Surrogate-model predictions

Q: What does ML-estimated HSE06 give for a complex of Cu occupying one Hf site and Ag substituting for Hf at nearest-neighbour separation in monoclinic HfO2?
A: The energy lowering upon pairing, Ag_Hf(0) + Cu_Hf(0) → Ag_Hf–Cu_Hf(0) is 1 eV.